{"formula": "monoclinic MgGa2Br4Cl4", "sg": "C2/m", "xc": "ML-r²SCAN+U+rVV10 shifted to the HSE06 gap", "η_max of an ideal 0.5 μm thick solar cell (direct transitions only) [%]": 0.0}
{"formula": "Rb8Mn3TlBr18", "sg": "C2/m", "xc": "ML-r²SCAN+U+rVV10 shifted to the HSE06 gap", "η_max of an ideal 0.5 μm thick solar cell (direct transitions only) [%]": 23.4}
{"formula": "tetragonal RbTl2LuF6", "sg": "I4/m", "xc": "ML-r²SCAN shifted to the HSE06 gap", "η_max of an ideal 0.5 μm thick solar cell (direct transitions only) [%]": 0.0}
{"formula": "Mg3GeAsBr5", "sg": "Ima2", "xc": "ML-r²SCAN+rVV10 shifted to the HSE06 gap", "η_max of an ideal 0.5 μm thick solar cell (direct transitions only) [%]": 18.3}
{"formula": "triclinic CdHg2Cl6", "sg": "P-1", "xc": "ML-r²SCAN+rVV10 shifted to the HSE06 gap", "η_max of an ideal 0.5 μm thick solar cell (direct transitions only) [%]": 0.1}
{"formula": "monoclinic Sr2ZrTiO6", "sg": "C2/m", "xc": "ML-r²SCAN shifted to the HSE06 gap", "η_max of an ideal 0.5 μm thick solar cell (direct transitions only) [%]": 0.0}
{"formula": "triclinic As6H8Cl2LiN4", "sg": "P-1", "xc": "ML-r²SCAN+rVV10 shifted to the HSE06 gap", "η_max of an ideal 0.5 μm thick solar cell (direct transitions only) [%]": 6.0}
{"formula": "tetragonal BaAmLaO6", "sg": "P-4n2", "xc": "ML-r²SCAN shifted to the HSE06 gap", "η_max of an ideal 0.5 μm thick solar cell (direct transitions only) [%]": 3.3}
{"formula": "orthorhombic Ba18Sr6Ti3SiO32", "sg": "Cmc2_1", "xc": "ML-r²SCAN shifted to the HSE06 gap", "η_max of an ideal 0.5 μm thick solar cell (direct transitions only) [%]": 0.0}
{"formula": "monoclinic Sr6Pt5O15", "sg": "C2", "xc": "ML-r²SCAN shifted to the HSE06 gap", "η_max of an ideal 0.5 μm thick solar cell (direct transitions only) [%]": 4.6}
{"formula": "hexagonal Sr5Cr3O12F", "sg": "P6_3", "xc": "ML-r²SCAN+U shifted to the HSE06 gap", "η_max of an ideal 0.5 μm thick solar cell (direct transitions only) [%]": 7.0}
{"formula": "tetragonal Li4GeO3", "sg": "I-4", "xc": "ML-r²SCAN shifted to the HSE06 gap", "η_max of an ideal 0.5 μm thick solar cell (direct transitions only) [%]": 0.4}
{"formula": "monoclinic SrCuCrF6", "sg": "P2_1", "xc": "ML-r²SCAN+U shifted to the HSE06 gap", "η_max of an ideal 0.5 μm thick solar cell (direct transitions only) [%]": 4.2}
{"formula": "Rb2TaOCl5", "sg": "I4mm", "xc": "ML-r²SCAN+rVV10 shifted to the HSE06 gap", "η_max of an ideal 0.5 μm thick solar cell (direct transitions only) [%]": 0.0}
{"formula": "orthorhombic LiAgPuSe3", "sg": "Cmcm", "xc": "ML-r²SCAN+rVV10 shifted to the HSE06 gap", "η_max of an ideal 0.5 μm thick solar cell (direct transitions only) [%]": 21.7}
{"formula": "Rb2CaEuSb2", "sg": "P-4m2", "xc": "ML-r²SCAN+rVV10 shifted to the HSE06 gap", "η_max of an ideal 0.5 μm thick solar cell (direct transitions only) [%]": 22.3}